{"formula": "monoclinic Sc₃Ge₆Se₁₇S", "sg": "Cm", "xc": "ML-HSE", "estimated band gap [eV]": 0.39}
{"formula": "orthorhombic Au₄MgRb₂", "sg": "Pnma", "xc": "ML-HSE", "estimated band gap [eV]": 0.00}
{"formula": "HfZn2", "sg": "P63/mmc", "xc": "ML-HSE", "estimated band gap [eV]": 0.00}
{"formula": "monoclinic Np₂UCs₂Se₆", "sg": "C2/m", "xc": "ML-HSE", "estimated band gap [eV]": 1.69}
{"formula": "triclinic TlO₂H₂F", "sg": "P1", "xc": "ML-HSE", "estimated band gap [eV]": 2.42}
{"formula": "tetragonal Ti₃Zn₄O₁₀", "sg": "I4₁/a", "xc": "ML-HSE", "estimated band gap [eV]": 4.09}
{"formula": "monoclinic PuNaRbS₃", "sg": "P2₁/m", "xc": "ML-HSE", "estimated band gap [eV]": 1.50}
{"formula": "monoclinic lutetium molybdate", "sg": "C2/c", "xc": "ML-HSE", "estimated band gap [eV]": 4.55}
{"formula": "rhombohedral Ga₂PtIrLi₄", "sg": "R3m", "xc": "ML-HSE", "estimated band gap [eV]": 0.00}
{"formula": "triclinic Pb₈N₃H₈O₂F₁₁", "sg": "P1", "xc": "ML-GW (G0W0@r2SCAN)", "estimated band gap [eV]": 5.08}
{"formula": "trigonal LaCs₃As₂O₆", "sg": "P-3m1", "xc": "ML-HSE", "estimated band gap [eV]": 4.64}
{"formula": "orthorhombic Sn₂AgLiS₃", "sg": "Pnnm", "xc": "ML-HSE", "estimated band gap [eV]": 1.52}